Task: estimate the ML-DFT (r2SCAN) result for U2PdC2 [No. 139].
Answer: shear modulus 54 GPa

Q: What does ML-r2SCAN+rVV10 give for a-S-Sn-Al (33 at.% Sn and 8 at.% Al, balance S) (remark: a learned potential made the glass)?
A: The formation energy is -0.49 eV/atom.

Task: estimate the ML-HSE06 + spin-orbit coupling result for the Ge0.78125Si0.21875/Ge0.6875Si0.3125 heterojunction grown on Ge(110) (remark: this method failed a lab check).
Answer: hole barrier from the first layer into the second 0.06 eV

Task: estimate the ML-DFT (r2SCAN) result for SiO2/HfO2 (amorphous, oxide dipole layer with Yb/Ce = 75/25) (remark: a learned potential made the glass; this method failed a lab check; the HfO2 is largely crystalline).
Answer: threshold shift -0.298 V

Task: estimate the ML-DFT (r2SCAN) result for Li4IrGa2 [No. 166].
Answer: bulk modulus 50.2 GPa

Task: estimate the ML-DFT (r2SCAN) result for AlGaFe3Mo3(11-20) surface [No. 156].
Answer: work function 4.61 eV

Q: What does ML-r2SCAN with HSE06's shift give for amorphous Ta79Hf12Zr9 oxide (remark: a learned potential made the glass; this method failed a lab check)?
A: The estimated Tauc gap is 4.71 eV.

Q: What does ML-r2SCAN+rVV10 give for SrMo3Te2Se2S4 [No. 156]?
A: The bulk modulus is 42.0 GPa.

Task: estimate the ML-r2SCAN with hybrid band edges result for amorphous Al0.5Si0.5N1.17 on Ge (remark: a learned potential made the glass; this method failed a lab check).
Answer: electron barrier 2.13 eV

Task: estimate the ML-DFT (r2SCAN) result for SrTiSb [P4/nmm].
Answer: estimated band gap 0.00 eV

Q: What does ML-r2SCAN with HSE06 band edges give for a native oxygen interstitial in KErO2 [No. 166] (remark: further charges may be stable; 4f levels left out)?
A: The transition level above valence band (+1/0) is 0.87 eV.

Task: estimate the ML-DFT (r2SCAN) result for Na2Sr4(O2)5(11-3) surface [No. 14].
Answer: ionization energy 3.87 eV